{"formula": "Dy2NiMnO6 double perovskite", "xc": "ML-r²SCAN+U and HSE06", "clamped-ion dielectric permittivity ε(∞)": 5.32}
{"formula": "crystalline NiOs/a-HfO2 interface", "xc": "ML-r2SCAN", "remark": "a learned potential made the glass", "ideal work of separation with unrelaxed surfaces [J/m2]": 1.75}
{"formula": "fcc Ag", "case": "indium dissolved at low concentration", "xc": "ML-r2SCAN", "solution energy relative to the elemental solute [eV]": -0.28}
{"formula": "amorphous Si64Ta29Ti7 oxynitride with 31% N", "xc": "ML-HSE06", "remark": "a learned potential made the glass", "predicted bandgap with tail states [eV]": 3.23}